Task: estimate the ML-r²SCAN result for the (30-31) surface plane of MgNbN2 [#194].
Answer: E_vac − EF 3.50 eV

Q: What does ML-r2SCAN+rVV10 give for bilayer AcSe3 (remark: this method failed a lab check)?
A: The work of adhesion is 0.324 J/m².

Q: What does ML-r²SCAN give for a neutral O vacancy in C2H6ON2 [P21/c] (O-rich)?
A: The E_form is 3.53 eV.

Q: What does ML-r²SCAN give for MnCo2Al5 [#123]?
A: The heat of formation is -0.38 eV atom⁻¹.